Estimated by a model fitted to DFT

compound, symmetry, case, method, result
monoclinic HfO₂, -, Crᵢ–v(O) pair, ML-predicted HSE, "complex binding energy (Fermi level at the host's own trapped hole's level, > 0 is attractive) -1.37 eV"
corundum (Al₂O₃), -, v(O)–Be(Al) pair, surrogate HSE, "complex binding energy (Be(Al)⁻¹ + v(O)⁺² -> (Be(Al)–v(O))⁺¹, > 0 is attractive) 2.01 eV"
4H-SiC, "P6₃mc, hexagonal", Nᵢ–Be(Si) pair, ML-predicted HSE, "complex binding energy (Be(Si)⁻¹ + Nᵢ⁺¹ -> (Be(Si)–Nᵢ)⁰, > 0 is attractive) 2.85 eV"